BaPt2Si (space group Pnma), (0 1 2) face by ML-r²SCAN → work function 3.0 eV
Fe2GePt (space group P1), (0 1 1) face by ML-PBEsol → work function 4.7 eV
Ni2P2Sc (space group P-3m1), (10-12) face by ML-r²SCAN → work function 4.6 eV
H4ORhSr3 (space group P4/mmm), (1 0 0) face by ML-PBEsol → work function 2.2 eV
MgNi6Sc12 (space group Im-3), (1 0 0) face by ML-r²SCAN → work function 3.2 eV
AuNdSb2 (space group P4/nmm), (103) surface by ML-r²SCAN → work function 4.1 eV
Au40Ca5Cu8Ga12 (space group P-1), (2 0 1) face by ML-PBEsol → work function 4.5 eV
FeSi2Zr (space group P4/nmm), (1 1 1) face by ML-r²SCAN → work function 4.3 eV
CrPdSe3 (space group P-1), (0 1 -1) face by ML-r2SCAN+rVV10 → work function 5.5 eV
Bi12Rh3V (space group R-3), (22-43) face by ML-r2SCAN+rVV10 → work function 4.2 eV
Hg6Nb6SSe (space group C2/m), (1 3 1) face by ML-r²SCAN → work function 4.2 eV
TiCuAl4 (space group I4/mmm), (116) surface by ML-r²SCAN → work function 4.4 eV